A fitted model's guesses for known or invented materials

[ML-r2SCAN meta-GGA] Ag₂ZrBa₂Se₂S₃ (C2/m): estimated change in the smallest direct energy gap per unit volumetric strain = 1.40 eV